These calculated values have been blurred a little, so none is exact.

The approximate HSE06 hybrid DFT data give the charge-state transition level (2−/6−) referenced to the VBM for the Ta_Hf-F_O associate in HZO (Pc, no. 7, ordered alloy) (remark: F_O–Ta_Hf(-6) may not be converged; some electrons of F_O–Ta_Hf(-6) may be the host's own) as 5.87 eV.
Method: approximate r2SCAN meta-GGA; property: binding energy between a solute atom and a vacancy (positive if favourable); structure: diffusion of the Ta_Ti-V_Ti complex in hcp titanium (P6_3/mmc, no. 194); value: about 0.0 eV.
Here the Schottky barrier height for electrons for a film of Zn(0001) on rhombohedral trifluoride-structured AlF3(01−12) is given by approximate r2SCAN+rVV10 with HSE06 band edges as about 1.32 eV.
For the In2Se3-tet/GaGeTe vdW heterojunction (remark: this method failed a lab check: barrier for holes), we find the approximate r2SCAN+rVV10 with HSE06 band edges valence band offset (bottom layer relative to the top layer) to be 0.0 eV.
In the case of the antimonene/BiOBr vdW heterojunction (remark: unreliable, as it has next to no gap; this method failed a lab check: barrier for holes), the valence band offset (bottom layer relative to the top layer) from approximate r2SCAN+rVV10 with HSE06 band edges is -3.3 eV.
With approximate r2SCAN+rVV10 with HSE06 band edges, the conduction band offset (top layer relative to the bottom layer) for the PtSSe/SiH vdW heterojunction is -1.20 eV.
